# Values estimated by a neural network for real and hypothetical materials (not simulated directly)

[ML-r²SCAN+rVV10] C6H14Mn2N2O10As2 [P2_1/c]: distance to the next valence band of its spin = 0.002 eV